Estimates, from a fitted model

ML-estimated Debye temperature [K]
Co₂Fe₀.₆Cr₀.₄Si: 494
Cs1 Cu1 O4 V1: 266
Mo₅P₁.₈₉B₁.₁₁: 496
Ti3Al0.26Ga0.74: 441
O6 Pt1 Sr3 Zr1: 411
Cs1 In1 Ni1 Se3 (F4̄3m): 151
Cl1 Pd1 Si3: 319
Tb₀.₉₆Nd₀.₀₄: 170